About these data: all values are estimated by a machine-learned model of the named method and are neither calculated nor measured. Some random noise has been added.

Note on the Zrᵢ–Cu_Ge center in germanium: pairing energy (neutral defects, positive = bound) with ML-HSE06 is 2.4 eV.
Result for Co on Ge's site next to P on Si's site in zinc-blende SiGe (F-43m, an ordered alloy), ML-HSE06 level, binding energy (positive if they attract) (between neutral defects): 1.6 eV.
Modelling the Mg3V complex in silicon (Si) after capturing the Hf interstitial with ML-HSE06, one finds that the neutral-interstitial binding energy is 1.90 eV.
The short answer is that the ML-HSE06 overall binding energy for a cluster of one N and three Mg substituted next to a vacancy in Ge (remark: all defects neutral) is about 4.0 eV.
Evaluating the association energy (neutral defects, positive if bound) for Bi_Ge–N_i in zinc-blende SiGe (F-43m, long-range-ordered alloy) with ML-HSE06 gives about 0.5 eV.
In this work, the pair binding energy (neutral pair from neutral constituents, positive means attraction) for an Y_Si-Hf_Si pair in diamond cubic Si at the ML-HSE06 level is about 2.7 eV.
Within ML-HSE06, the binding energy of the complex for neutral defects (positive = bound) for Zr on Ge's site next to interstitial Nb in zinc-blende SiGe (F-43m, an ordered alloy) comes to 1.10 eV.
The table lists the ML-HSE06 association energy for neutral defects (positive = bound) for a F(i)-Pt(Si) pair in zincblende SiGe (chemically ordered alloy) as 0.6 eV.
The association energy for neutral defects (energy cost of separating the pair) for a La–H defect pair (La_{Si}–Hᵢ) in zinc-blende SiGe (an ordered alloy), according to ML-HSE06, is 2.1 eV.
